These calculated values have been blurred a little, so none is exact

[approximate HSE06] silicon, nearest-neighbor pair of Sb replacing a Si atom and Al replacing a Si atom: binding energy (attraction positive) for Al_Si(-1) + Sb_Si(+1) → Al_Si–Sb_Si(0) = 0.44 eV